Estimates for ideal, clean interfaces

P63/mmc Ru2B3(10-12) on Pnma PtGe(011) by ML-estimated r2SCAN+rVV10 -> work of separation 2.61 J m-2
tetragonal Sm2O2Te(103) deposited on matlockite-type PbBrF(001) by ML-estimated r2SCAN+rVV10 -> work of separation 0.5 J m-2
Pnma Cr3C2(001) on Im-3m Cs(100) by ML-estimated r2SCAN+rVV10 -> work of separation 0.76 J m-2
Pm-3m Ti3AlC(111) on Fm-3m Pd(100) by ML-estimated r2SCAN+rVV10 -> work of separation 5.3 J m-2
monoclinic BiO2(111) deposited on tetragonal TeO2(110) by ML-estimated r2SCAN+rVV10 -> work of separation 1.06 J m-2
cubic Fe(111) deposited on cubic VN(100) by ML-estimated r2SCAN+rVV10 -> work of separation 3.21 J m-2
Sn(100)–VSi-terminated A15-type V3Si(001) interface by ML-estimated r2SCAN+rVV10 (remark: this method has passed no lab check, and failed one on pairs that react) -> work of separation 2.41 J m-2
bcc Nb(110) deposited on cubic KHgF3(110) by ML-estimated r2SCAN+rVV10 (remark: this method failed a lab check: work of separation) -> work of separation 3.7 J m-2
tetragonal CdSnAs2(110) deposited on skutterudite IrAs3(110) by ML-estimated r2SCAN+rVV10 -> work of separation 1.61 J m-2
Fm-3m ThGe(100) on Pnma GaO2H(100) by ML-estimated r2SCAN+rVV10 (remark: this method failed a lab check: work of separation) -> work of separation 0.75 J m-2
α-Cr2O3(0001) deposited on trigonal CaMg2Bi2(0001) by ML-estimated r2SCAN+rVV10 -> work of separation 2.77 J m-2
I41/amd WB(112) on P21/c XeF3(11-1) by ML-estimated r2SCAN+rVV10 (remark: this method failed a lab check: work of separation) -> work of separation 4.81 J m-2